Surrogate-model predictions

Within estimated r2SCAN, rhodium-vacancy-assisted migration of rhodium-site tellurium in Rh is found to have a migration barrier of 1.79 eV.

Within ML-r2SCAN, silicon-vacancy-assisted migration of silicon-site platinum in fluorite-type NiSi2 in Fm-3m is found to have a migration barrier of 1.83 eV.

Interstitial antimony diffusion in wurtzite BeO in P6_3mc (singly positive) was studied in surrogate r2SCAN, where its migration barrier equals 1.64 eV.

Ta migration by the interstitial mechanism in BAs in F-43m (zinc-blende, charge +2) was studied in estimated r2SCAN, where its migration barrier equals 2.62 eV.

Within ML-estimated HSE06, interstitial iron diffusion in ordered zincblende SiGe in F-43m (doubly positive) is found to have a migration barrier of 0.74 eV.

Within surrogate HSE06, interstitial sodium diffusion in bixbyite Y2O3 in Ia-3 (singly positive) is found to have a migration barrier of 1.4 eV.

Within estimated r2SCAN, silicon-vacancy-assisted migration of silicon-site germanium in orthorhombic NiSi in Pnma is found to have a migration barrier of 1.59 eV.

Within surrogate r2SCAN, oxygen-vacancy-assisted migration of oxygen-site sulfur in tetragonal SnO in P4/nmm (doubly positive) is found to have a migration barrier of 1.53 eV.

Interstitial molybdenum diffusion in bulk 2H-WS2 in P6_3/mmc (net charge 0) was studied in estimated HSE06, where its migration barrier equals 1.3 eV.

Aluminum-vacancy-assisted migration of aluminum-site nickel in corundum Al2O3 in R-3c (doubly negative) was studied in ML-predicted r2SCAN, where its migration barrier equals 2.54 eV.

Pd migration by the vacancy mechanism in Ir in Fm-3m (fcc, on Ir's site, paired with a vacancy of Ir) was studied in estimated r2SCAN, where its migration barrier equals 2.46 eV.

Silicon-vacancy-assisted migration of silicon-site sulfur in 3C-SiC in F-43m (doubly positive) was studied in ML-predicted r2SCAN, where its migration barrier equals 6.17 eV.